Formula; Space group; Functional; Direct absorption onset at α = 1 μm⁻¹ [eV]
AgScHfS4; Imma; ML-r2SCAN shifted to the HSE06 gap; 1.76
YCuHfSe4; P-1; ML-r2SCAN shifted to the HSE06 gap; 1.34
Ca2MgS3; P-62m; ML-r2SCAN shifted to the HSE06 gap; 4.10
CaCu2V2O8; P21/c; ML-r2SCAN+U shifted to the HSE06 gap; 3.71
K2NaHgF6; I4/mmm; ML-r2SCAN shifted to the HSE06 gap; 1.73
FrRbNaV2Cl9; P-31c; ML-r2SCAN+U+rVV10 shifted to the HSE06 gap; 3.02
TcVO2Cl2; Pmm2; ML-r2SCAN+U+rVV10 shifted to the HSE06 gap; 1.74
Mn5Ga(AsO4)6; P1; ML-r2SCAN+U shifted to the HSE06 gap; 2.22
Sr3Ca3CuP3S2; I4/mmm; ML-r2SCAN+rVV10 shifted to the HSE06 gap; 1.58
SrMgP2O7; P21/c; ML-r2SCAN shifted to the HSE06 gap; 8.08
LiYO2; R-3m; ML-r2SCAN shifted to the HSE06 gap; 6.36
Bi2O2BrF; P4mm; ML-r2SCAN shifted to the HSE06 gap with spin–orbit coupling; 3.44